According to ML-r²SCAN, Sc as a dilute alloying solute in Ni has an impurity solution energy relative to its pure element of -0.78 eV.